Machine-learning estimates, not calculations

1. AlInP₂(112) [zincblende (110)] with an Ag(110) overlayer: estimated r2SCAN+rVV10 (remark: this method failed a lab check: work of separation) ideal work of separation 1.33 J/m^2